Estimates for ideal, clean interfaces

a Ti(0001)/C54-type TiSi₂(001) stack was studied in estimated r2SCAN+rVV10 (remark: this method has passed no lab check, and failed one on pairs that react), where its work of interfacial separation per unit area equals 4.2 J m⁻². MoTe₂(001) [P2₁/m]/NbIr₃(110) [Pm-3m] was studied in estimated r2SCAN+rVV10, where its interface separation energy equals 2 J m⁻². YF₃(010) [Pnma]/Mg₃NF₃(100) [Pm-3m] was studied in estimated r2SCAN+rVV10, where its interface separation energy equals 0.6 J m⁻². Within estimated r2SCAN+rVV10, I4/mmm Sr2TiO4(110) on P21/m TiS3(001) is found to have an interface separation energy of 0.3 J m⁻². Within estimated r2SCAN+rVV10, P63/mmc MnSb(10-10) on Pnma Ca2SiO4(100) (remark: this method failed a lab check: work of separation) is found to have an interface separation energy of 0.5 J m⁻². TaRu(101) [P4/mmm]/MoTe₂(0001) [P6₃/mmc] was studied in estimated r2SCAN+rVV10 (remark: this method failed a lab check: work of separation), where its interface separation energy equals 1.3 J m⁻². CsBr(110) [Pm-3m]/ZnP₂(001) [P4₃2₁2] was studied in estimated r2SCAN+rVV10, where its interface separation energy equals 0.3 J m⁻². Sn(110) [I4₁/amd]/Ni₂Ge(101) [Pnma] was studied in estimated r2SCAN+rVV10, where its interface separation energy equals 2.2 J m⁻². Within estimated r2SCAN+rVV10, La(0001) [P6₃/mmc]/HfSi₂(001) [Cmcm] is found to have an interface separation energy of 2.7 J m⁻². Within estimated r2SCAN+rVV10, VIr₃(100) [Pm-3m]/Na₃AgO₂(001) [Ibam] (remark: this method failed a lab check: work of separation) is found to have an interface separation energy of 2 J m⁻². Within estimated r2SCAN+rVV10, a Sb(0001)/TiAl-terminated Ti₃AlC(001) stack (remark: this method has passed no lab check, and failed one on pairs that react) is found to have a work of interfacial separation per unit area of 1.3 J m⁻². Within estimated r2SCAN+rVV10, Sr₂Ru₃O₁₀(100) [C2/m]/Y₄C₅(010) [Pbam] is found to have an interface separation energy of 3.9 J m⁻². Ni₃Sn₄(001) [C2/m]/HfIr₃(100) [Pm-3m] was studied in estimated r2SCAN+rVV10, where its interface separation energy equals 4.6 J m⁻². PrB₆(111) [Pm-3m]/MgAl₂C₂(0001) [P-3m1] was studied in estimated r2SCAN+rVV10 (remark: this method failed a lab check: work of separation), where its interface separation energy equals 1.6 J m⁻². Within estimated r2SCAN+rVV10, P4/mmm MnPt(110) on Cmcm NaAlF4(010) (remark: this method failed a lab check: work of separation) is found to have an interface separation energy of 0.4 J m⁻². Pd(111) [Fm-3m]/Hf₃AlN(001) [Cmcm] was studied in estimated r2SCAN+rVV10, where its interface separation energy equals 4.8 J m⁻². Within estimated r2SCAN+rVV10, SrP(10-10) [P-62m]/CaO₂(001) [I4/mmm] is found to have an interface separation energy of 1.9 J m⁻². Nb₃Au(110) [Pm-3n]/Bi₁₂GeO₂₀(110) [I23] was studied in estimated r2SCAN+rVV10 (remark: this method failed a lab check: work of separation), where its interface separation energy equals 3.4 J m⁻². TaN(100) [Fm-3m]/YPo(100) [Fm-3m] was studied in estimated r2SCAN+rVV10, where its interface separation energy equals 1.4 J m⁻². Within estimated r2SCAN+rVV10, C2/m TiO(20-1) on R-3m As(0001) is found to have an interface separation energy of 1.4 J m⁻². Within estimated r2SCAN+rVV10, CoGe₂(111) [Cmce]/Pt₂Si₃(10-10) [P6₃/mmc] is found to have an interface separation energy of 2.1 J m⁻². Fm-3m Ag(111) on I4/mmm TiGa3(112) was studied in estimated r2SCAN+rVV10, where its interface separation energy equals 2 J m⁻². Mo₂GaC(0001) [P6₃/mmc]/BiOF(001) [P4/nmm] was studied in estimated r2SCAN+rVV10 (remark: this method failed a lab check: work of separation), where its interface separation energy equals 1.3 J m⁻². MoGe₂(001) [Pnma]/Sr₂NBr(10-14) [R-3m] was studied in estimated r2SCAN+rVV10 (remark: this method failed a lab check: work of separation), where its interface separation energy equals 1.1 J m⁻². Nb₃Pt(110) [Pm-3n]/AlInAs₂(112) [P-4m2] [zincblende (110)] was studied in estimated r2SCAN+rVV10 (remark: this method failed a lab check: work of separation), where its interface separation energy equals 2.8 J m⁻². Within estimated r2SCAN+rVV10, BeO(11-20) [P6₃mc]/CdSe(10-10) [P6₃mc] is found to have an interface separation energy of 0.3 J m⁻². Within estimated r2SCAN+rVV10, Nb(110) [Im-3m]/TmTl(110) [Pm-3m] is found to have an interface separation energy of 2.8 J m⁻². Within estimated r2SCAN+rVV10, Gd₂BiO₂(103) [I4/mmm]/Fe₃Al₂Si₄(001) [Cmcm] is found to have an interface separation energy of 1.9 J m⁻². Within estimated r2SCAN+rVV10, Hf(10-11) [P6₃/mmc]/LuMg(110) [Pm-3m] is found to have an interface separation energy of 2.9 J m⁻². Ir₂Si(100) [Pnma]/TiIr₃(100) [Pm-3m] was studied in estimated r2SCAN+rVV10, where its interface separation energy equals 6 J m⁻². Fm-3m Ca(100) on R-3m MgB9N(0001) was studied in estimated r2SCAN+rVV10 (remark: this method failed a lab check: work of separation), where its interface separation energy equals 1.5 J m⁻². Within estimated r2SCAN+rVV10, Pm-3m VTc(100) on P42/mnm MoO2(001) is found to have an interface separation energy of 3.9 J m⁻².